These calculated values have been blurred a little, so none is exact.

For Er3Si5 on InAs(110) (remark: this method failed a lab check: a barrier's change between two contacts on one III–V crystal; this method failed a lab check: a barrier's change between two nitrides or other such compounds on Si or Ge; 4f levels left out), the hole barrier expected from approximate r2SCAN with HSE06 band edges is 1.22 eV.
If you need the hole barrier for the amorphous HfO2/crystalline Mo3TaN4 interface, interfacial oxygen 4.5 nm⁻² (remark: a learned potential made the glass; doubtful), approximate r2SCAN with HSE06 band edges gives about 2.84 eV.
When AlN(10-10) with a Pt2Ga3 overlayer (remark: this method failed its lab check) is treated with approximate r2SCAN with HSE06 band edges, the hole barrier is 2.71 eV.
Q: What is the approximate r2SCAN+rVV10 with HSE06 band edges hole barrier for a P2_1/c MoO2(10-1)/P4_2/mnm MgH2(100) stack (remark: this method failed a lab check: a barrier's change between two metals on one substrate)? A: about 2.6 eV.
If you need the hole barrier for a Fddd TiGe2(111)/P-4m2 HgCdTe2(100) [zincblende (110)] stack (remark: this method failed a lab check: a barrier's change between two metals on one substrate), approximate r2SCAN+rVV10 with HSE06 band edges gives about 0.6 eV.
Here the hole barrier for 3C-SiC(110) with a La overlayer (remark: this method failed its lab check) is given by approximate r2SCAN with HSE06 band edges as about 1.45 eV.
Density functional theory with approximate r2SCAN with HSE06 band edges puts the hole barrier for 3C-SiC(001) with a Cu overlayer (remark: this method failed its lab check) at about 1.71 eV.
Note that the approximate r2SCAN with HSE06 band edges hole barrier for the amorphous Al2O3/crystalline Au3Ti interface (remark: a learned potential made the glass; doubtful) is about 4.72 eV.
